Machine-learning estimates, not calculations

## tetragonal digallium pentatelluride (100) covered by tetragonal iron palladium (101)
ML-r²SCAN+rVV10 results
remark: this method failed a lab check: work of separation
work per unit area to separate the interface into two free surfaces: 1.4 J/m2

## tetragonal Ir3Si (001) covered by hexagonal tantalum disilicide (10-11)
ML-r²SCAN+rVV10 results
work per unit area to separate the interface into two free surfaces: 5 J/m2

## rhombohedral copper indium oxide (11-20) covered by PbFCl-type lanthanum fluorosulfide (001)
ML-r²SCAN+rVV10 results
work per unit area to separate the interface into two free surfaces: 0.9 J/m2

## CsCl-type YbIn (100) covered by tetragonal Nb3Si2 (111)
ML-r²SCAN+rVV10 results
work per unit area to separate the interface into two free surfaces: 2.7 J/m2

## orthorhombic scandium monogermanide (010) covered by rhombohedral nickel subsulfide (01-12)
ML-r²SCAN+rVV10 results
work per unit area to separate the interface into two free surfaces: 2.9 J/m2

## Pnma Pt3Ge2(100) on P63mc CdSe(11-20)
ML-r²SCAN+rVV10 results
remark: this method failed a lab check: work of separation
work per unit area to separate the interface into two free surfaces: 1.6 J/m2

## cubic potassium hexachloroplatinate (100) covered by half-Heusler yttrium platinum antimonide (110)
ML-r²SCAN+rVV10 results
work per unit area to separate the interface into two free surfaces: 1 J/m2

## aluminum (111)/zirconia (101) (tetragonal zirconia structure) interface
ML-r²SCAN+rVV10 results
remark: this method failed a lab check: a work of adhesion's change between two substrates
reversible work per unit area to separate the interface into two free surfaces: 1 J/m2

## AlB2-type yttrium disilicide (10-11) covered by MAX-phase Ti2AlN (0001)
ML-r²SCAN+rVV10 results
work per unit area to separate the interface into two free surfaces: 3.5 J/m2

## monoclinic HgCdO2 (11-1) covered by orthorhombic Cs2P3 (001)
ML-r²SCAN+rVV10 results
work per unit area to separate the interface into two free surfaces: 0.5 J/m2

## hexagonal LaGa2 (10-11) covered by tetragonal tin (101)
ML-r²SCAN+rVV10 results
work per unit area to separate the interface into two free surfaces: 1.6 J/m2